Surrogate-model predictions for possibly hypothetical materials (not first-principles results):

Sr3PtAl3Si2 (space group #189) / ML-r²SCAN / elastic tensor component C11 96 GPa
ScCu3Ge3Bi2S12 (space group #44) / ML-r²SCAN / elastic tensor component C11 93 GPa
Y2Co5B4 (space group #12) / ML-r²SCAN / elastic tensor component C11 342 GPa
In2Ga8Al (space group #123) / ML-r²SCAN / elastic tensor component C11 66 GPa
Zr3Fe8Si9Ru12 (space group #156) / ML-r²SCAN / elastic tensor component C11 375 GPa
InAl3(BO3)4 (space group P2/c) / ML-r²SCAN / elastic tensor component C11 406 GPa
CaGa4Si3O13 (space group #173) / ML-r²SCAN / elastic tensor component C11 170 GPa
GaSn (space group #123) / ML-r²SCAN / elastic tensor component C11 73 GPa
Mg2In9Ag2Au6 (space group #67) / ML-r²SCAN / elastic tensor component C11 98 GPa
Ti5Fe6Al (space group #71) / ML-r²SCAN / elastic tensor component C11 402 GPa
Mg2NiIr3Ga4 (space group #99) / ML-r²SCAN / elastic tensor component C11 216 GPa
TlSF (space group #11) / ML-r²SCAN+rVV10 / elastic tensor component C11 44 GPa
Ti3Mn2Al (space group #123) / ML-r²SCAN / elastic tensor component C11 301 GPa
La2Ni3RuGa4 (space group #115) / ML-r²SCAN / elastic tensor component C11 168 GPa
Ni2PdSe4 (space group #74) / ML-r²SCAN / elastic tensor component C11 131 GPa
Ta2NiAl3 (space group #194) / ML-r²SCAN / elastic tensor component C11 343 GPa